Note: every value here is a machine-learned estimate of the named method's result; none was calculated or measured. Some random noise has been added.

We consider the Bi(0001)-on-fluorite-type CoSi2(110) interface carrying 3.3 H atoms per square nanometre (remark: not checked against measurements), for which the ML-estimated r2SCAN relaxed adhesion energy (work per area to split the interface, minimized over which surface keeps the impurity) is 0.56 J/m2.
Method: ML-estimated r2SCAN; property: solute segregation energy (energy with the dopant at its preferred interface site less that with it in the semiconductor); structure: an interstitial Co atom in the interfacial region of Ru/Si(110) (remark: an idealized interface); value: -2.7 eV.
Using ML-estimated HSE06, we find that the defect-pair binding energy for the As-on-C substitution and an interstitial Cr atom in adjacent positions in the 4H-SiC lattice (remark: all defects neutral) is about 0.3 eV.
Method: ML-estimated HSE06; property: pair dissociation energy (energy needed to split the neutral pair into isolated neutral defects); structure: interstitial Ru directly beside substitutional Zn on the Si site in orthorhombic Si2N2O; value: 5.8 eV.
Modelling vanadium at an interstitial site trapped by a monovacancy with one C substituted in its first shell in Si with ML-estimated HSE06, one finds that the attachment energy (one extra neutral interstitial joining a neutral cluster, positive if bound) is 4.35 eV.
When SnO2(101) (rutile structure) covered first with Cl at 1/3 monolayer coverage and then with Ag(001) (remark: not checked against measurements) is treated with ML-estimated r2SCAN, the impurity-modified work of separation is 0.26 J/m2.
With the ML-estimated HSE06 functional, the binding energy of the added interstitial for an interstitial Ni atom trapped by a vacancy whose nearest neighbours include four N in Ge (remark: all defects neutral) works out to 0.5 eV.
As for ZnTe (F-43m) with one Na atom in place of a host Zn atom sitting right next to a single Bi atom replacing Te, the binding energy (neutral pair relative to its separate neutral parts, positive if bound) with ML-estimated HSE06 comes out at 0.2 eV.
For Mg at a site normally held by Si at the Ti3Au/Si(001) interface (remark: an idealized interface), ML-estimated r2SCAN gives the best-site segregation energy (interface minus semiconductor interior) as -2.7 eV.
According to ML-estimated HSE06, the pair stabilization energy (energy saved by combining two neutral defects into a neutral complex) for the vanadium interstitial immediately neighbouring an extra Hf atom between lattice sites in monoclinic ZrO2 equals -0.54 eV.
When the interface between Fe(110) and B-ended TiB2(0001) (aluminium diboride structure) containing N at 0.89 monolayer coverage (remark: this method has passed no lab check, and failed one on pairs that react) is treated with ML-estimated r2SCAN+rVV10, the work of separation (relaxed separated slabs minus the joined interface, per unit area, with the impurity on its preferred side) is 2.1 J/m2.
With ML-estimated HSE06, the defect-defect binding energy for the nearest-neighbour configuration of an adsorbed Ti atom and F on the Se sublattice in monolayer MoSe2 (remark: all defects neutral) is about 3.49 eV.
